Neural-network predictions.

compound, symmetry, case, method, remark, result
film of chromium(110) on Al-ended vanadium aluminum carbide (0001), -, -, ML-r2SCAN+rVV10, this method failed a lab check, interface separation energy 3.84 J/m^2
LiNi₂F₅, No. 63, "(010)-oriented surface, from the bulk band edges", ML-HSE06, -, ionisation energy 8.93 eV
film of molybdenum(110) on PdCoO₂(011̄1), -, -, ML-r2SCAN+rVV10, this method failed a lab check, interface separation energy 3.67 J/m^2
non-crystalline Zr₀.₃₃Co₀.₂₈Fe₀.₂₆Hf₀.₁₃, -, -, ML-r2SCAN, a learned potential made the glass, mass density (ρ) 8.62 g/cc
Mn₁₄NbSi₁₄Sn₂Bi₇, No. 65, -, ML-r2SCAN+rVV10, -, K0 54 GPa
Pt5Ga3 on β-Ga2O3(100), -, -, ML-r2SCAN with HSE06 band edges, this method failed a lab check, n-type SBH 0.61 eV
Pt, Fm-3m, dilute Rh solute, ML-r2SCAN, -, solution energy E_sol (elemental solute reference) -0.20 eV
LuRh₂(110) [Fd3̄m]/Bi₂GeTe₄(0001) [R3̄m] interface, -, -, ML-r2SCAN+rVV10 with HSE06 band edges, this method failed a lab check, n-type SBH -0.16 eV
Rb2NaMnO4, Fddd, "(111) surface, from the bulk band edges", ML-r2SCAN+U, -, ionisation energy 3.53 eV
1L-SnS in contact with niobium disulfide, -, -, ML-r2SCAN+rVV10 with HSE06 band edges, this method failed a lab check, n-type SBH 1.88 eV
La₆Ce₄Ga₁₀Ge₁₅, No. 8, -, "ML-r2SCAN, quasi-harmonic to first order", -, average linear CTE at 300 K (r2SCAN) 13.4 ppm/°C
Sc₀.₈₉H₀.₁₁ glass (density 1.587 g/cm³), -, -, ML-r2SCAN+rVV10, a learned potential made the glass, E_form -0.03 eV/atom
Ba2MgGe2O7, C2/c, O vacancy, ML-DD-RSH-CAM, further charges may be stable, (1+/0) level relative to the valence band maximum 3.69 eV
SrTa₂N₄, No. 9, -, ML-HSE06, -, estimated band gap Eg 3.63 eV
EuGdB₆O₁₂, No. 167, -, ML-HSE06, -, electronic part of the relative permittivity (εel) 2.74
Cu₂Ni₂Ga, No. 139, -, ML-r2SCAN, -, K0 178 GPa